Compound & Space group & Functional & Result \\
\hline
RbNaGdReO6 & Pm & ML-DFT (r2SCAN) & separation between the lowest conduction band and the next one of the same spin 0.14 eV \\
barium tellurite & R-3 & ML-DFT (r2SCAN) & Debye temperature from the mean lattice vibrational frequency 519 K \\
Na8SrSc16In4Sn3 & P-6m2 & ML-DFT (r2SCAN) & first (lowest) plasmon energy 11.6 eV \\
Co$_{12}$Zn$_{20}$MnMg$_3$ & P-31m & ML-DFT (r2SCAN) & elastic constant C$_{11}$ 217 GPa \\